Estimated by a model fitted to DFT

Compound, Symmetry, System, Functional, Remark, Result
monoclinic HfO2, P21/c, interstitial Co next to interstitial O, ML-estimated HSE06, -, pair binding energy at total charge -3 0.12 eV
α-Al2O3, R-3c, substitutional P on the O site in the first coordination shell of F on the O sublattice, ML-estimated HSE06, -, pair binding energy (F_O(+1) + P_O(+1) → F_O–P_O(+2)) -0.01 eV
4H-SiC, P63mc, complex of a Ge_C substitution and Ti replacing a C atom, ML-estimated HSE06, shallow levels aren't counted, transition level above valence band (0/-1) 3.09 eV
monoclinic ZrO2, P21/c, Cu on the Zr sublattice next to Mg occupying one Zr site, estimated HSE06, shallow levels aren't counted, transition level above valence band (-3/-4) 2.49 eV